Estimates, from a fitted model

Columns: ML-estimated dielectric constant ε_∞; ML-estimated total thermal conductivity [W m⁻¹ K⁻¹]; ML-estimated coefficient of thermal expansion [10⁻⁶/K]
copper monofluoride: 3.43 2.26 10.0
Cs3Ba3AlZn3Sb6: 8.7 0.70 21.7
K₂Cr₂GeS₆: 5.4 1.37 18.6
As₃Ru: 19.7 9.7 8.1
Gd₂MnPbO₆: 5.8 1.39 9.8
europium tribromide: 4.34 1.14 23.7
Al₂FeS₄: 5.9 2.80 10.1
TbTmO₃: 3.89 2.48 8.7
Sr₁₁Hf₁₀O₃₁: 3.96 5.00 7.4
GaSi₁₂O₅: 7.9 9.0 6.9
Zn₂SnSe₅: 7.0 2.06 10.6
SrWF6: 2.17 1.72 15.1
LiNdO₂ (R3̄m, rhombohedral): 3.95 2.58 14.6
Al0.64In0.13Ga0.2277B0.0023N: 4.56 11.7 4.5
Al1.6Fe0.4O3: 3.44 9.3 6.7
In₂Re₃P₆: 16.9 6.7 7.3
Mn₀.₃₆Fe₀.₆₄CO₃: 3.23 3.50 11.5
MoSeO₆: 4.03 3.51 18.2
Sb₂S₂.₀₆Se₀.₉₄: 13.6 1.06 18.0
Ti2NbF13: 2.33 1.58 22.0
GdPS₂Te: 8.0 1.13 13.0
ZnS₀.₉₉₅₆Cl₀.₀₀₄₄: 5.1 17.7 6.8
K₂CoS₂: 3.70 1.97 24.5
Pb3MgTa2O9 (Pm-3m): 5.7 1.68 7.3
BaBe₂As₂: 9.8 4.21 12.4
RbCr₃S₅: 7.8 2.03 13.0
WS₁.₃Se₀.₇: 11.6 47.3 7.5
Na₂Cr₂HgSe₄S: 7.9 0.83 15.3
GaVO4: 4.11 3.86 7.5
Ag₄ICl₃: 4.17 0.290 28.0
In5Ag5Te4Se6: 7.9 0.78 5.9
Dy₃Ta₄NbO₁₇: 4.63 1.74 7.6